Si-terminated La<sub>2</sub>SiO<sub>5</sub>(010)/Ag(001) interface | ML-r²SCAN+rVV10 with HSE06 band edges | electron Schottky barrier 2.30 eV